Machine-learning estimates for known or invented materials (not first-principles results)

We ran ML-r2SCAN+rVV10 on single-layer BiOI contacted by In(101) and found that its unrelaxed work of adhesion is 0.32 J m-2.

We ran ML-r2SCAN+rVV10 on monolayer GaTe on Nb2CS2 and found that its unrelaxed work of adhesion is 0.27 J m-2.

We ran ML-r2SCAN+rVV10 on monolayer MoSi2N4 on Td-WTe2 and found that its unrelaxed work of adhesion is 0.26 J m-2.

When single-layer ZrSe2 contacted by CoSi2(111) is calculated with ML-r2SCAN+rVV10, the unrelaxed work of adhesion is 0.69 J m-2.

We ran ML-r2SCAN+rVV10 on single-layer GeSe contacted by Bi(0001) and found that its unrelaxed work of adhesion is 0.40 J m-2.

We ran ML-r2SCAN+rVV10 on monolayer ZrS3 on Nb2CS2 and found that its unrelaxed work of adhesion is 0.29 J m-2.

We ran ML-r2SCAN+rVV10 on single-layer HfS2 contacted by Cu3Au(111) and found that its unrelaxed work of adhesion is 0.80 J m-2.

When single-layer PtTe2 contacted by VS2 is calculated with ML-r2SCAN+rVV10, the unrelaxed work of adhesion is 0.34 J m-2.

We ran ML-r2SCAN+rVV10 on single-layer SnS2 contacted by Ta2Se and found that its unrelaxed work of adhesion is 0.38 J m-2.

When single-layer WSSe (Se side down) contacted by PdBi2 is calculated with ML-r2SCAN+rVV10, the unrelaxed work of adhesion is 0.33 J m-2.

When single-layer PbI2 contacted by Pd(100) is calculated with ML-r2SCAN+rVV10, the unrelaxed work of adhesion is 1.61 J m-2.

We ran ML-r2SCAN+rVV10 on single-layer GaSe contacted by Hf(0001) and found that its unrelaxed work of adhesion is 4.26 J m-2.

We ran ML-r2SCAN+rVV10 on single-layer Bi2Te3 contacted by Sb(0001) and found that its unrelaxed work of adhesion is 0.29 J m-2.

When single-layer WSe2 contacted by RuO2(110) is calculated with ML-r2SCAN+rVV10, the unrelaxed work of adhesion is 0.42 J m-2.

When single-layer MoSSe (S side down) contacted by As(01-12) is calculated with ML-r2SCAN+rVV10, the unrelaxed work of adhesion is 0.39 J m-2.

We ran ML-r2SCAN+rVV10 on single-layer WSSe (Se side down) contacted by CoSi2(111) and found that its unrelaxed work of adhesion is 0.37 J m-2.

We ran ML-r2SCAN+rVV10 on monolayer MoSi2N4 on VS2 and found that its unrelaxed work of adhesion is 0.32 J m-2.

We ran ML-r2SCAN+rVV10 on single-layer BiOBr contacted by Ti(0001) and found that its unrelaxed work of adhesion is 2.52 J m-2.

We ran ML-r2SCAN+rVV10 on monolayer WSi2N4 on Zn(10-10) and found that its unrelaxed work of adhesion is 0.35 J m-2.

When single-layer MoSe2 contacted by Ni(111) is calculated with ML-r2SCAN+rVV10, the unrelaxed work of adhesion is 1.24 J m-2.

We ran ML-r2SCAN+rVV10 on monolayer MoSSe (Se side down) on Sc(0001) and found that its unrelaxed work of adhesion is 1.97 J m-2.

When single-layer PtS2 contacted by Au(111) is calculated with ML-r2SCAN+rVV10, the unrelaxed work of adhesion is 0.74 J m-2.

We ran ML-r2SCAN+rVV10 on single-layer PdSe2 contacted by Re(0001) and found that its unrelaxed work of adhesion is 4.02 J m-2.

We ran ML-r2SCAN+rVV10 on single-layer PtTe2 contacted by HfN(100) and found that its unrelaxed work of adhesion is 1.59 J m-2.